Estimates, from a fitted model

Product: Eu$_{0.75}$Co$_{0.25}$
ML-estimated P-wave velocity: 2411 m/s